Estimates from a network trained on simulations for known or invented materials:

At the ML-HSE06 level, orthorhombic NaZrWO4 (Pnma) shows a predicted E_gap of 1.85 eV. At the ML-QSGW level, Ag6TeS2 (P-3m1) shows a predicted E_gap of 0.83 eV.